Approximate values from a learned model for materials that may not exist.

Ti2CoZn3 (P63/mmc) | ML-r²SCAN | reflectance (650 nm): 58 %